Estimates for ideal, clean interfaces

ML-r²SCAN+rVV10 predicts that the BaZrO3(100)/SiC(110) [F-43m] interface has an interfacial work of separation of 2.5 J/m².
ML-r²SCAN+rVV10 predicts that Nb(110) on top of Mo2N(100) (anti-anatase type) (remark: this method has passed no lab check, and failed one on pairs that react) has an interfacial work of separation of 4.1 J/m².